Output of a DFT surrogate for real and hypothetical materials (not simulated directly):

According to ML-HSE06, V$_\text{S}$ in triclinic RhS$_4$ScSr (P$\bar{1}$, #2) (remark: further charges may be stable) has a (0/1-) level relative to the valence band maximum of 1.60 eV. According to ML-HSE06, S on Tl's site in Na2TlInS4 (P2/m) (remark: further charges may be stable) has a (0/1-) level relative to the valence band maximum of 1.20 eV. At the ML-r²SCAN with HSE06 band edges level, Sn$_\text{Bi}$ in rhombohedral B$_2$BiO$_6$Sc (R$\bar{3}$, #148) (remark: further charges may be stable) shows a (0/1-) level relative to the valence band maximum of 2.48 eV. According to ML-HSE06, C on Bi's site in Ca2BiVO6 (Cmc21) (remark: further charges may be stable) has a (0/1-) level relative to the valence band maximum of 3.32 eV. At the ML-r²SCAN+rVV10 with HSE06 band edges level, H$_\text{i}$ in monoclinic CoKRhSe$_3$ (P2$_1$/m, #11) (remark: further charges may be stable) shows a (0/1-) level relative to the valence band maximum of 1.13 eV. At the ML-HSE06 level, Cl$_\text{O}$ in monoclinic O$_7$Si$_2$Y$_2$ (P2$_1$/c, #14) (remark: further charges may be stable) shows a (0/1-) level relative to the valence band maximum of 5.41 eV. At the ML-HSE06 level, Al on Zn's site in MgZn2Te3 (Cc) (remark: further charges may be stable) shows a (0/1-) level relative to the valence band maximum of 2.41 eV. According to ML-HSE06, Li$_\text{Ca}$ in monoclinic CaGeO$_5$Si (C2/c, #15) (remark: further charges may be stable) has a (0/1-) level relative to the valence band maximum of 0.91 eV. According to ML-r²SCAN with HSE06 band edges, Fe$_\text{Rh}$ in O$_3$Rh$_2$(II) (remark: further charges may be stable) has a (0/1-) level relative to the valence band maximum of 1.83 eV. At the ML-r²SCAN+rVV10 with HSE06 band edges level, V$_\text{Cu}$ in tetragonal Cu$_2$GeMgTe$_4$ (I$\bar{4}$2m, #121) (remark: further charges may be stable) shows a (0/1-) level relative to the valence band maximum of 0.04 eV. At the ML-r²SCAN+rVV10 with HSE06 band edges level, Al on Ge's site in GeS2 (Fdd2) (remark: further charges may be stable) shows a (0/1-) level relative to the valence band maximum of 1.06 eV. According to ML-HSE06, P vacancy in BeGeNP (I212121) (remark: further charges may be stable) has a (0/1-) level relative to the valence band maximum of 1.46 eV. At the ML-r²SCAN with HSE06 band edges level, N$_\text{O}$ in monoclinic CaO$_6$Sr$_2$W (P2$_1$/c, #14) (remark: further charges may be stable) shows a (0/1-) level relative to the valence band maximum of 2.01 eV. At the ML-HSE06 level, V$_\text{Hf}$ in monoclinic CrHfSe$_4$Tl (P2/m, #10) (remark: further charges may be stable) shows a (0/1-) level relative to the valence band maximum of 0.08 eV. According to ML-HSE06, O$_\text{Se}$ in tetragonal AgIn$_3$P$_2$Se$_2$ (P$\bar{4}$m2, #115) (remark: further charges may be stable) has a (0/1-) level relative to the valence band maximum of 1.19 eV. According to ML-r²SCAN with HSE06 band edges, K$_\text{Bi}$ in monoclinic BiF$_8$K$_2$ (C2/m, #12) (remark: further charges may be stable) has a (0/1-) level relative to the valence band maximum of 2.39 eV. At the ML-HSE06 level, N$_\text{O}$ in orthorhombic Nb$_2$O$_6$Sn (Pbcn, #60) (remark: further charges may be stable) shows a (0/1-) level relative to the valence band maximum of 0.57 eV. According to ML-r²SCAN+rVV10 with HSE06 band edges, Zn on In's site in InGaAlSb3 (Imm2) (remark: further charges may be stable) has a (0/1-) level relative to the valence band maximum of 0.00 eV. At the ML-HSE06 level, Tl on P's site in TlP (F-43m) (remark: further charges may be stable) shows a (0/1-) level relative to the valence band maximum of 0.37 eV. According to ML-HSE06, Th$_\text{Te}$ in monoclinic Te$_6$ThTl$_5$ (C2/m, #12) (remark: further charges may be stable) has a (0/1-) level relative to the valence band maximum of 0.54 eV. According to ML-r²SCAN with HSE06 band edges, Br on Se's site in GeIrSe (P21) (remark: further charges may be stable) has a (0/1-) level relative to the valence band maximum of 0.89 eV. At the ML-r²SCAN with HSE06 band edges level, S on N's site in NaPO3NH3 (P63) (remark: further charges may be stable) shows a (0/1-) level relative to the valence band maximum of 4.40 eV. According to ML-r²SCAN with HSE06 band edges, In$_\text{Ba}$ in rhombohedral Al$_2$BaO$_7$Sb$_2$ (R32, #155) (remark: further charges may be stable) has a (0/1-) level relative to the valence band maximum of 2.50 eV. At the ML-DD-RSH-CAM level, Li on Zn's site in ZnGeN2 (Pna21) (remark: further charges may be stable) shows a (0/1-) level relative to the valence band maximum of 0.83 eV. At the ML-r²SCAN+rVV10 with HSE06 band edges level, H$_\text{i}$ in orthorhombic Ca$_3$Ge$_2$O$_{12}$Sr$_3$ (Pnma, #62) (remark: further charges may be stable) shows a (0/1-) level relative to the valence band maximum of 2.17 eV. At the ML-r²SCAN+rVV10 with HSE06 band edges level, As on Te's site in ZnIn2TeSe3 (P1) (remark: further charges may be stable) shows a (0/1-) level relative to the valence band maximum of 0.57 eV. According to ML-DD-RSH-CAM, Sb on Cs's site in Cs4BiSb3 (P21) (remark: further charges may be stable) has a (0/1-) level relative to the valence band maximum of 1.20 eV. At the ML-r²SCAN with HSE06 band edges level, N$_\text{O}$ in triclinic Hg$_2$O$_6$VY (P$\bar{1}$, #2) (remark: further charges may be stable) shows a (0/1-) level relative to the valence band maximum of 1.62 eV. According to ML-DD-RSH-CAM, H$_\text{i}$ in tetragonal Ga$_2$SbTe$_4$ (P4/nnc, #126) (remark: further charges may be stable) has a (0/1-) level relative to the valence band maximum of 0.88 eV. According to ML-r²SCAN with HSE06 band edges, Be on Al's site in Al2O3 (R-3c) (remark: further charges may be stable) has a (0/1-) level relative to the valence band maximum of 1.92 eV. At the ML-r²SCAN+rVV10 with HSE06 band edges level, V$_\text{Mg}$ in monoclinic Be$_2$MgTe$_3$ (Cc, #9) (remark: further charges may be stable) shows a (0/1-) level relative to the valence band maximum of 0.57 eV. According to ML-HSE06, V$_\text{Zn}$ in hexagonal MoN$_2$Zn (P6$_3$/mmc, #194) (remark: further charges may be stable) has a (0/1-) level relative to the valence band maximum of 0.01 eV.